# Predictions of a model fitted to DFT for possibly hypothetical materials (not calculations)

[ML-DD-RSH-CAM] rhombohedral ordered CdSe0.2S0.8 (R3m), point defect H_i (remark: further charges may be stable): donor level (+1/0) above E_v = 2.2 eV